Estimates, from a fitted model

# ML-estimated volume per atom [Å³]; ML-estimated incompressibility [GPa]; ML-estimated melting temperature [kelvin]
NaZnAsO4 (sodium zinc arsenate) | 14.01 49 1155
Lu1 O6 Sr2 Ta1 | 13.79 150 2873
DyIr2Si1.98Sn0.02 | 16.24 180 2410
Bi1 Fe1 Gd3 Te7 | 29.8 43 1359
Cl1 Gd1 O3 Pd1 (C2/m, #12) | 15.99 74 1375
H3C7IBr2N3O2 | 15.49 10 484
Ca3 Ga3 Ge2 O14 Ta1 | 12.67 110 1699
CuC32Ag8F16 | 13.77 18 636
Sr2CeGe3Te6O22 | 15.21 57 1262
Cl2 Cu1 F6 Hf6 N2 S2 | 15.34 90 1594
N2 V1 Zr1 | 10.48 240 2575
Ba2SiF2O3 | 16.22 69 1700
C6 Cu1 Mn1 N6 Na2 O2 | 16.96 27 646
Cs3 H1 Se1 (Pm-3m, #221) | 38.7 13 780
Ba2 Ni3 O6 Rb1 | 16.35 67 1661
K3Na3Mo2F12 | 15.48 43 1035
Al1 C4 Sc3 | 11.90 160 2257
NaGdP2H2Hg0.1C0.9O7 | 11.93 60 1039
Ca0.2Fe0.8O | 10.84 140 1658
Ba2Pd2Cd (C2/m) | 28.0 42 1061
Sr0.2Cu0.8Zr4N2H5O3 | 10.31 130 1550
Ba3 Cl6 K1 O8 P3 | 19.84 36 1099
In1 Sn1 Te3 | 32.9 29 834
Gd2 O11 Se4 | 14.58 45 1033
MgTe4As | 30.8 26 810
AgO3Sb0.1Ta0.9 | 12.25 170 1633
Hf1 Se6 Te2 | 27.2 28 947
Ba1 Bi2 Eu2 F4 S4 | 21.2 59 1383
Li2 O7 Se2 | 12.64 32 638
Gd2Ba3PtCu2O10 (C2/m) | 14.60 110 1754
AgLaCS3Cl2 | 22.8 34 904
Al2 I1 Nd1 S4 (P4/mmm, #123) | 25.2 37 1416